orthorhombic AuK2P in Cmcm, phosphorus interstitial, in the growth that favours it most | ML-r2SCAN+rVV10 with HSE06 band edges (remark: further charges may be stable) | formation energy with Fermi level in mid gap: 1.6 eV